| formula | symmetry | method | D_calc [g/cm^3] |
|---|---|---|---|
| Ba6SrI14 | R-3 | ML-r²SCAN | 4.45 |
| Li4WO5 | C2/c | ML-r²SCAN+rVV10 | 5.43 |
| CeThGe2 | Cmcm | ML-r²SCAN | 8.22 |
| RbBO2 | R-3c | ML-r²SCAN | 3.33 |
| Zr2Mn4Ir2B | P-31m | ML-r²SCAN | 10.1 |
| AsB2Se6 | P2/c | ML-r²SCAN+rVV10 | 4.56 |
| Ce2Y2Sc3Ta4S18 | C2/m | ML-r²SCAN+D4 | 4.84 |
| Hf6FeGa | Fddd | ML-r²SCAN | 12.8 |
| ZnSb2SnO6 | Ibca | ML-r²SCAN | 6.10 |
| SrLu2Zn4Sn2Pd2 | Pnma | ML-r²SCAN | 8.46 |
| CaSb2F8 | P21/c | ML-r²SCAN | 4.14 |
| Ca3ScAl8 | P3m1 | ML-r²SCAN | 2.57 |
| Ba10ZnSi5 | Fmm2 | ML-r²SCAN | 4.32 |
| SnB9Mo3Ir2Pd2 | Immm | ML-r²SCAN | 10.0 |
| Mg12Zn6Ga | R-3 | ML-r²SCAN | 3.44 |
| Sr2Sn | Pnma | ML-r²SCAN | 4.21 |